Formula; Symmetry; Functional; DOS at E_F [per eV per atom]
MgPd8Cu4; I4/mmm; ML-DFT (r2SCAN); 0.56
Cu4CrSe5; I4mm; ML-r²SCAN+rVV10; 0.47
Cu3MoSe4; P-43m; ML-r²SCAN+rVV10; 0.54
SrIrCu2; R-3m; ML-DFT (r2SCAN); 0.52